Formula, Space group, Functional, ε2^inter(1 eV)
Mg3Ir4Al7, C2/m, ML-r²SCAN, 35
Pd-Ni-Ga compound PdNi2Ga2, #166, ML-r²SCAN, 22
Ge2VRh, P42/mmc, ML-r²SCAN, 35
La14Sc2Si5Rh13, C2/m, ML-r²SCAN, 32
Pt-In-Bi compound Pt2InBi2, #11, ML-r2SCAN+rVV10, 44
Sn-Ru-Ga compound SnRuGa5, #123, ML-r²SCAN, 39
Zr-Nb-In compound Zr4NbIn3, #140, ML-r²SCAN, 37
Ca4Pt5Zn2, P2/m, ML-r²SCAN, 25